Estimates for ideal, clean interfaces

* Bi2MgO6(101) (P42/mnm) deposited on LaCrO3(110) (Pnma): estimated r²SCAN+rVV10 separation work 2.24 J m-2
* Zr(0001)/pseudobrookite-structured Ta3N5(011) stack: estimated r²SCAN+rVV10 (remark: this method failed its lab check) ideal work of separation (W_sep) 3.14 J m-2
* Pm-3m HfRu(111) on Pm-3m ScRh3(110): estimated r²SCAN+rVV10 separation work 5.06 J m-2
* AlB2(10-11) (P6/mmm) deposited on LaInO3(001) (Pnma): estimated r²SCAN+rVV10 (remark: this method failed a lab check: work of separation) separation work 2.23 J m-2